Machine-learning estimates for materials that may not exist (not first-principles results)

Crystal & Space group & System & Functional & Remark & Result \\
\hline
SrO$_3$ & #41 & at T = 300 K & ML-r2SCAN meta-GGA & - & isotopically pure lattice thermal conductivity 2.27 W/(m K) \\
amorphous Si58Ca37Al5 oxynitride with 29% N & - & - & ML-r2SCAN with HSE06's shift & a learned potential made the glass; this method failed a lab check & predicted Tauc gap 5.32 eV \\